Values estimated by a neural network

orthorhombic WZr3C4 (No. 65) was studied in ML-DFT (r2SCAN), where its shear modulus of elasticity equals 197 GPa.
amorphous HfO2 with a Ti3Tl metal gate, with 7 interfacial O atoms per nm² was studied in ML-DFT (r2SCAN) (remark: a learned potential made the glass; this method failed a lab check), where its effective workfunction Φ_eff equals 3.72 eV.
monoclinic Tm4Ge8PdAu7 (No. 10) was studied in ML-DFT (r2SCAN), where its intrinsic resistivity at 300 K equals 52 μΩ-cm.
Interstitial Al in monoclinic SnGe2O6 (No. 15) was studied in an ML model of the study of a defect (r2SCAN, against HSE06's band edges, with one trapped carrier's self-interaction removed) (remark: further charges may be stable), where its defect formation energy for a midgap Fermi level, minimized over the allowed atomic chemical potentials equals -0.68 eV.
Sr7Nd8VO16 (P2/m) was studied in ML-r2SCAN+U, where its bulk modulus K equals 106 GPa.
Within ML-r2SCAN with hybrid band edges, the amorphous Hf0.9Sc0.1O1.95/ML MoS2 interface (remark: a learned potential made the glass; this method failed a lab check) is found to have an electron barrier height of 2.39 eV.
amorphous aluminum indium oxide (Al0.94In0.06O1.5) was studied in ML-DFT (r2SCAN) (remark: a learned potential made the glass), where its static relative permittivity equals 9.0.
The (130) surface of SrAgSi2 (Cmcm) was studied in ML-DFT-PBEsol, where its surface energy γ equals 0.86 J/m^2.
amorphous HfSiO4 with a crystalline Hf3MoC4 metal gate, with 7 interfacial O atoms per nm² was studied in ML-DFT (r2SCAN) (remark: a learned potential made the glass), where its work of separation W_sep without relaxation equals 1.77 J/m^2.
the Td-MoTe2–ML BiOBr interface was studied in ML-r2SCAN+rVV10, where its ideal work of separation (unrelaxed) equals 0.21 J/m^2.
Within ML-DFT (r2SCAN), monoclinic Al2Y2Ge3(20-1) surface (No. 12) is found to have a surface energy γ of 0.90 J/m^2.
Within ML-r2SCAN+rVV10 with HSE06 band edges, Ru replacing Sb in rhombohedral BiSbTe3 (No. 160) (remark: further charges may be stable) is found to have a trap level Et − Ev (0/1−) of 0.19 eV.
Within ML-DFT (r2SCAN), dilute-limit Ga incorporation in hexagonal Hf (hafnium) (No. 194) is found to have a dissolution energy from the elemental solute of -0.61 eV.
Within ML-r2SCAN+rVV10, from the Fermi surface, Cu3Ag2 (Cmcm) is found to have a mean plasma frequency of 7.99 eV.
Within ML-r2SCAN+rVV10 with HSE06 band edges, the TiTe2–ML ZrNCl interface (remark: this method failed a lab check) is found to have an n-type SBH of 0.38 eV.
hexagonal HfLaSbO5 (No. 186) was studied in ML-hybrid DFT (HSE06), where its predicted energy gap equals 3.84 eV.